RaWF₇ [P2₁/m] by ML-r2SCAN+U => estimated min. direct gap 2.08 eV
Ba7Pd2Ta4O21 [R-3m] by ML-r2SCAN => estimated min. direct gap 2.07 eV
Ge7S12F4 [P-4] by ML-r2SCAN+rVV10 => estimated min. direct gap 2.79 eV
Ba₂V₆O₁₇ [P4/n] by ML-r2SCAN => estimated min. direct gap 2.26 eV
Na2MgGeS4 [Pmn21] by ML-HSE06+D3 => estimated min. direct gap 3.77 eV
RbYCoSe₃ [Cmcm] by ML-HSE06 => estimated min. direct gap 2.33 eV
(NH₄)₂Mo₇S₁₄·2NH₃ [Pm] by ML-r2SCAN+rVV10 => estimated min. direct gap 0.92 eV
PrTl₂BiS₄ [C2/m] by ML-r2SCAN (remark: 4f levels left out) => estimated min. direct gap 1.52 eV